Mn2BeSi3 in P4mm / ML-r2SCAN shifted to the HSE06 gap / estimated optical absorption onset relative to Eg: 0.346 eV
Ba2RuRh4B4 in Fmmm / ML-r2SCAN / elastic stiffness C13: 79 GPa